Estimates, from a fitted model

# ML-estimated bandgap [eV]; ML-estimated polycrystalline bulk modulus [GPa]; ML-estimated formation enthalpy [eV/atom]
Mo5Sr6O4S7: 1.13, 77, -1.91
EuCo1.9Ni0.1O4: 1.51, 163, -2.09
Rb2TiH6: 3.71, 21.6, -0.33
Na3TbP2: 1.39, 41.3, -0.88
Cu9AgP3O13: 2.26, 90, -1.37
LiYTe2: 1.91, 33.1, -1.49
As0.98Sb0.02SeI: 1.78, 17.7, -0.15
Y1.95La0.05O3: 5.73, 146, -3.94